formula  symmetry  method  predicted direct band gap [eV]
hexagonal Ba3AlP3  #176  ML-HSE06  1.4
triclinic C14H18Cl2N2O2  #2  ML-r2SCAN+rVV10  3.1